Read every value below as a machine-learned estimate of what the stated method would give, not as a calculation or measurement. Some random noise has been added.

With exchange and correlation described by estimated HSE06, the pair binding energy (energy released on pairing) for neutral defects for interstitial Fe next to interstitial Ru in diamond-cubic Ge (Fd-3m) is about 0.91 eV.
In the estimated HSE06 description of a Bi dopant on an As site paired with O at an interstitial site (Bi_As–O_i) in CuAu-I ordered In0.5Ga0.5As (P-4m2, ordered arrangement of the alloy atoms), the pairing energy (> 0 is attractive) for neutral pair from neutral constituents is about 0.13 eV.
In the estimated HSE06 description of the (Co_i–Al_i) defect complex in rock-salt MgO, the pair binding energy (neutral pair from neutral constituents, positive if bound) is 3.40 eV.
We consider the B_i defect sitting between the HfSi2 (C49) film and the Ge(110) surface (remark: an idealized interface), for which the estimated r²SCAN dopant segregation energy (positive if the dopant prefers the semiconductor interior to every interface site) is -2.45 eV.
Our estimated r2SCAN+rVV10 estimate of the work of separation after relaxation for an interface holding 8.7e14 atoms/cm² of magnesium between Al(111) and B-ended aluminium diboride-structured TaB2(0001) (remark: this method has passed no lab check, and failed one on pairs that react) is about 2.02 J/m².
The short answer is that the estimated HSE06 stepwise interstitial binding energy for the complex formed when interstitial niobium joins the vacancy-dopant cluster SeV in silicon-I (remark: all defects neutral) is about 2.66 eV.
The entry for Nb(110) deposited over an amount of chlorine equivalent to 1 ML on scheelite-structured LiYF4(101) (remark: not checked against measurements) records the estimated r²SCAN work of separation as 0.1 J/m².
Q: What is the estimated r²SCAN solute segregation energy (energy with the dopant at its preferred interface site less that with it in the semiconductor) for an interstitial aluminum atom at the buried interface of W-covered Ge(110) (remark: an idealized interface)? A: -3.1 eV.
The entry for carbon at an interstitial site attached to a vacancy with four As on neighbouring lattice sites in diamond cubic Si records the estimated HSE06 neutral-interstitial binding energy as about 0.4 eV.
The estimated r²SCAN value of the relaxed adhesion energy (work per area to split the interface, minimized over which surface keeps the impurity) for Cd(0001) on TiO2-ended cubic perovskite-structured BaTiO3(001) with chromium at 0.42 monolayer coverage where the two meet (remark: not checked against measurements) is 1.09 J/m².
In this work, the neutral-interstitial binding energy for gold at an interstitial site added to the Sb4V cluster in diamond cubic silicon at the estimated HSE06 level is 2.4 eV.
Our estimated HSE06 estimate of the pair binding energy (> 0 is attractive) for neutral defects for Sb on Si's site next to interstitial Pd in zinc-blende SiGe (F-43m, an ordered alloy) is 0.6 eV.
Estimated HSE06 binding energy (positive if they attract) (between neutral defects) for the Mo_C-O_C complex in diamond (carbon): 5.87 eV.
Turning to an extra ruthenium atom between lattice sites at the interface of LaRh2 (relaxed from COD 1539384) on SiGe(100) (remark: an idealized interface), the estimated r²SCAN interfacial segregation energy (energy at the preferred interface site, taking the semiconductor interior as zero) amounts to -2.36 eV.
Applied to an interface holding 1/3 ML of carbon between Sb(0001) and CuAl2-structured Ta2Si(101) (remark: this method has passed no lab check, and failed one on pairs that react), estimated r2SCAN+rVV10 gives the work of separation after relaxation as about 1.6 J/m².
[estimated r²SCAN] The best-site segregation energy (interface minus semiconductor interior) for sodium at an interstitial site sitting between the BaSi film and the Si(100) surface (remark: an idealized interface) is -2.14 eV.
